Calculated results with some random noise added

Task: estimate the approximate HSE06 hybrid DFT result for Sc(Hf)–La(Hf) in orthorhombic hafnium dioxide (Pca21, no. 29) (remark: the host may rearrange around La_Hf–Sc_Hf(0)).
Answer: E_bind ((La(Hf)-Sc(Hf))^× formed from La(Hf)^× + Sc(Hf)^×, positive means attraction) 1.28 eV